Surrogate-model predictions

| Compound | Symmetry | System | Theory | Remark | Result |
|---|---|---|---|---|---|
| Si2N2O | Cmc21 | complex of a fluorine atom occupying an oxygen site and sodium on the silicon site | surrogate HSE06 | shallow levels aren't counted | transition level for 0/-1 relative to the VBM 1.76 eV |
| corundum (Al2O3) | - | Cl_O substitution paired with germanium substituting for aluminum | ML-estimated HSE06 | - | binding energy in the neutral charge state 3.87 eV |
| monoclinic ZrO2 | P21/c | As_Zr-K_Zr complex | estimated HSE06 | - | binding energy of the 0 complex 1.36 eV |
| HfZrO4 | Pc | Zn_Hf-Co_i pair, an ordered alloy | ML-estimated HSE06 | - | E_B (neutral) 6.33 eV |